BaSnCa2Ni (P4/mmm) was studied in ML-r2SCAN (remark: probably metallic, and in good metals electrons carry most of the heat), where its minimum lattice thermal conductivity equals 0.470 W m-1 K-1.